{"formula": "Tl2HgSiSeS3", "sg": "Cm", "xc": "ML-r²SCAN", "largest piezoelectric shear constant d [pC/N]": 51}
{"formula": "Sc2Si2O7", "sg": "P4_32_12, tetragonal", "xc": "ML-r²SCAN", "largest piezoelectric shear constant d [pC/N]": 1.31}
{"formula": "CaSc2HfTe6", "sg": "R3", "xc": "ML-r²SCAN", "largest piezoelectric shear constant d [pC/N]": 6.1}
{"formula": "Be3SeO2", "sg": "P6_3mc, hexagonal", "xc": "ML-r²SCAN", "largest piezoelectric shear constant d [pC/N]": 1.74}